Predictions of a model fitted to DFT for real and hypothetical materials.

Calculations on InxGa1−xAs (x = 0.9375)/InxGa1−xSb (x = 0.0625) on a (001) In0.25Al0.75As0.25Sb0.75 substrate with ML-HSE06+SOC (remark: this method failed a lab check) yield an electron barrier from the first layer into the second of 0.83 eV.
With ML-DFT (r2SCAN), we obtain for the point defect V_{Gd}⁰ in tetragonal CaGd2Si2 in I4/mmm, No. 139 (Gd-rich growth conditions) a formation energy of 2.77 eV.
Calculations on monoclinic La12SbTe10As in C2/m, No. 12 with ML-hybrid DFT (HSE06) yield an estimated band gap of 0.00 eV.
Calculations on tetragonal Rb3Sr2TiBr6Cl3 in I4/mmm, No. 139 with ML-r2SCAN+rVV10 yield a formation energy of -2.18 eV/atom.
Calculations on orthorhombic Sn3BN5 in Pbam, No. 55 with ML-DFT (r2SCAN) yield a hole mass of 1.31 m_e.
With ML-r2SCAN+rVV10, we obtain for an OsSi(100)/4H SiC(0001)A junction (remark: this method failed a lab check) a work of separation of 4.71 J/m².
With ML-r2SCAN with HSE06 band edges, we obtain for NbN on a ZnO(0001) substrate (remark: this method failed a lab check) an electron barrier of -0.31 eV.
Calculations on In on Cd's site in MgHg2CdS4 in I-42m (in the growth that favours it most) with ML-r2SCAN+rVV10 with HSE06 band edges (remark: further charges may be stable) yield a formation energy with Fermi level in mid gap of -0.45 eV.
Calculations on a cubic Ba2Pa2O7(110) slab in Fd-3m, No. 227 with ML-DFT (r2SCAN) yield a surface energy of 1.07 J/m2.
With ML-DFT (r2SCAN), we obtain for monoclinic HoAgGa in C2/m, No. 12 a bulk modulus of 86 GPa.
Calculations on orthorhombic NiPd5Hg6 in Immm, No. 71 with ML-DFT (r2SCAN) yield an estimated band gap of 0.00 eV.
Calculations on Gd3MnBeAl4GaS14 in P-1 with ML-DFT (r2SCAN) yield a mean electron effective mass of 13.7 m_e.